Surrogate-model predictions

PdF4(010) on AlTaO4(010) was studied in estimated r2SCAN+rVV10, where its work of separation equals 1.1 J m-2.